A fitted model's guesses

Calculations on amorphous Al73Ca16B11 oxynitride with 43% N with ML-r2SCAN+rVV10 (remark: a learned potential made the glass) yield a mean cationic coordination number ⟨CN⟩ of 4.32.

Calculations on Si0.35Y0.32Al0.33O1.675 glass with ML-r2SCAN+rVV10 (remark: a learned potential made the glass) yield a mean cationic coordination number ⟨CN⟩ of 4.95.

Calculations on amorphous Si50Ca34N16 oxynitride with 50% N with ML-r2SCAN+rVV10 (remark: a learned potential made the glass) yield a mean cationic coordination number ⟨CN⟩ of 4.81.

Calculations on Sc0.59Hf0.41O1.705 glass with ML-r2SCAN+rVV10 (remark: a learned potential made the glass) yield a mean cationic coordination number ⟨CN⟩ of 6.12.

Calculations on amorphous Hf54Ga46 oxynitride with 45% N with ML-r2SCAN+rVV10 (remark: a learned potential made the glass) yield a mean cationic coordination number ⟨CN⟩ of 5.16.

With ML-r2SCAN+rVV10, we obtain for Ga0.44Zn0.4Sn0.16O1.38 glass (remark: a learned potential made the glass) a mean cationic coordination number ⟨CN⟩ of 4.66.

Calculations on Hf0.59Ta0.22B0.19O2.015 glass with ML-r2SCAN+rVV10 (remark: a learned potential made the glass) yield a mean cationic coordination number ⟨CN⟩ of 5.74.

With ML-r2SCAN+rVV10, we obtain for amorphous Bi42Zr39Sc19 oxide (remark: a learned potential made the glass) a mean cationic coordination number ⟨CN⟩ of 5.77.

With ML-r2SCAN+rVV10, we obtain for amorphous Si93Al7 oxynitride with 87% N (remark: a learned potential made the glass) a mean cationic coordination number ⟨CN⟩ of 4.02.

Calculations on LaHfOxNy glass (La:Hf = 59:41, O:N = 70:30) with ML-r2SCAN+rVV10 (remark: a learned potential made the glass) yield a mean cationic coordination number ⟨CN⟩ of 5.99.

Calculations on amorphous Y49Si40W11 oxynitride with 66% N with ML-r2SCAN+rVV10 (remark: a learned potential made the glass) yield a mean cationic coordination number ⟨CN⟩ of 5.17.

Calculations on Bi0.76Ti0.12Li0.12O1.44 glass with ML-r2SCAN+rVV10 (remark: a learned potential made the glass) yield a mean cationic coordination number ⟨CN⟩ of 4.96.

With ML-r2SCAN+rVV10, we obtain for SiCaBOxNy glass (Si:Ca:B = 59:26:15, O:N = 88:12) (remark: a learned potential made the glass) a mean cationic coordination number ⟨CN⟩ of 4.37.

With ML-r2SCAN+rVV10, we obtain for AlHfOxNy glass (Al:Hf = 53:47, O:N = 89:11) (remark: a learned potential made the glass) a mean cationic coordination number ⟨CN⟩ of 5.34.

Calculations on amorphous B55N39Al6 oxynitride with 44% N with ML-r2SCAN+rVV10 (remark: a learned potential made the glass) yield a mean cationic coordination number ⟨CN⟩ of 3.61.

Calculations on Al0.71Lu0.19Y0.1O1.5 glass with ML-r2SCAN+rVV10 (remark: a learned potential made the glass) yield a mean cationic coordination number ⟨CN⟩ of 4.99.

Calculations on Zn0.43Te0.29Al0.17Sn0.11O1.485 glass with ML-r2SCAN+rVV10 (remark: a learned potential made the glass) yield a mean cationic coordination number ⟨CN⟩ of 4.47.

Calculations on Zn0.38P0.35In0.27O1.66 glass with ML-r2SCAN+rVV10 (remark: a learned potential made the glass) yield a mean cationic coordination number ⟨CN⟩ of 4.58.

With ML-r2SCAN+rVV10, we obtain for amorphous Ga35In35Zn30 oxide (remark: a learned potential made the glass) a mean cationic coordination number ⟨CN⟩ of 4.81.

With ML-r2SCAN+rVV10, we obtain for Si0.59La0.25B0.1Ta0.06O1.855 glass (remark: a learned potential made the glass) a mean cationic coordination number ⟨CN⟩ of 4.74.

With ML-r2SCAN+rVV10, we obtain for amorphous W95Ga5 oxide (remark: a learned potential made the glass) a mean cationic coordination number ⟨CN⟩ of 5.04.

With ML-r2SCAN+rVV10, we obtain for HfPOxNy glass (Hf:P = 61:39, O:N = 50:50) (remark: a learned potential made the glass) a mean cationic coordination number ⟨CN⟩ of 5.19.

Calculations on amorphous Y45N31Ir24 oxide with ML-r2SCAN+rVV10 (remark: a learned potential made the glass) yield a mean cationic coordination number ⟨CN⟩ of 5.55.

With ML-r2SCAN+rVV10, we obtain for amorphous B38Al28Si24P10 oxide (remark: a learned potential made the glass) a mean cationic coordination number ⟨CN⟩ of 3.68.

Calculations on Zn0.54Sn0.32Te0.14O1.46 glass with ML-r2SCAN+rVV10 (remark: a learned potential made the glass) yield a mean cationic coordination number ⟨CN⟩ of 4.85.

With ML-r2SCAN+rVV10, we obtain for amorphous Hf68Sb28Al4 oxynitride with 50% N (remark: a learned potential made the glass) a mean cationic coordination number ⟨CN⟩ of 5.48.

Calculations on Ga0.49Zn0.3Sn0.12Pb0.09O1.365 glass with ML-r2SCAN+rVV10 (remark: a learned potential made the glass) yield a mean cationic coordination number ⟨CN⟩ of 4.67.

With ML-r2SCAN+rVV10, we obtain for amorphous Y65Mo25Ti10 oxide (remark: a learned potential made the glass) a mean cationic coordination number ⟨CN⟩ of 6.20.

With ML-r2SCAN+rVV10, we obtain for La0.77Al0.17Nb0.06O1.56 glass (remark: a learned potential made the glass) a mean cationic coordination number ⟨CN⟩ of 6.21.

With ML-r2SCAN+rVV10, we obtain for Zn0.59Mg0.25Sn0.16O1.16 glass (remark: a learned potential made the glass) a mean cationic coordination number ⟨CN⟩ of 4.57.

With ML-r2SCAN+rVV10, we obtain for amorphous Si51Ta27Au22 oxide (remark: a learned potential made the glass) a mean cationic coordination number ⟨CN⟩ of 4.53.

With ML-r2SCAN+rVV10, we obtain for MgSiOxNy glass (Mg:Si = 70:30, O:N = 59:41) (remark: a learned potential made the glass) a mean cationic coordination number ⟨CN⟩ of 4.40.